At the ML-r2SCAN+rVV10 with HSE06 band edges level, P63/mmc CaIn2P2(10-12) on Pna21 ZnP2(100) shows a valence band offset ΔEv (positive if lower in ZnP2) of 1.20 eV. At the ML-r2SCAN+rVV10 with HSE06 band edges level, tetragonal LaCuOS(001) grown on monoclinic InTaO4(110) shows a valence band offset ΔEv (positive if lower in InTaO4) of 3.14 eV. At the ML-r2SCAN+rVV10 with HSE06 band edges level, tetragonal K2HgO2(001) grown on cubic GaSb(110) shows a valence band offset ΔEv (positive if lower in GaSb) of -0.20 eV. At the ML-r2SCAN+rVV10 with HSE06 band edges level, F-43m BAs(110) on I-4 Cu2ZnSnS4(001), fit 2 shows a valence band offset ΔEv (positive if lower in Cu2ZnSnS4) of 0.24 eV.